Output of a DFT surrogate for possibly hypothetical materials (not calculations):

1. La2FeTiO6 in #148: ML-r²SCAN+U shifted to the HSE06 gap long-wavelength refractive index 2.28
2. La2US6 in #71: ML-r²SCAN shifted to the HSE06 gap long-wavelength refractive index 2.86
3. NaLi2Y3S6 in #12: ML-r²SCAN shifted to the HSE06 gap long-wavelength refractive index 2.27
4. C14H8N6O2 in #14: ML-r²SCAN+rVV10 shifted to the HSE06 gap long-wavelength refractive index 1.93
5. Tl2CdI2Cl2 in I4/mmm: ML-r²SCAN+rVV10 shifted to the HSE06 gap long-wavelength refractive index 2.20
6. Rb2Sr9Sn5Se17 in #15: ML-r²SCAN+rVV10 shifted to the HSE06 gap long-wavelength refractive index 2.42
7. BaAg2TiSe3O in #1: ML-r²SCAN+rVV10 shifted to the HSE06 gap long-wavelength refractive index 2.63
8. Na5Ti2C2O9(PO4) in #2: ML-r²SCAN shifted to the HSE06 gap long-wavelength refractive index 1.70
9. BaGa2(V2O7)2 in #2: ML-r²SCAN shifted to the HSE06 gap long-wavelength refractive index 1.97
10. Sn2GeTe3 in #6: ML-r²SCAN+rVV10 shifted to the HSE06 gap long-wavelength refractive index 5.58
11. Sr3GeSe4 in #217: ML-r²SCAN+rVV10 shifted to the HSE06 gap long-wavelength refractive index 2.51